GaAlSb2 (I-42d), Al migration by the interstitial mechanism, charge: 3, path: the easiest by ML-HSE06 on a learned potential's paths → migration barrier 0.71 eV
InCu$_3$Ca$_4$ (Pmm2, No. 25), migration of the In interstitial, path: the easiest by ML-r²SCAN on a learned potential's paths → migration barrier 0.39 eV